The (010) surface of Y3PS2 (Immm) was studied in ML-r2SCAN, where its γ_surf equals 0.8 J/m².

Within ML-r²SCAN+rVV10, a (10-17)-oriented Rh5Ge2 surface (R-3m) is found to have a γ_surf of 2.0 J/m².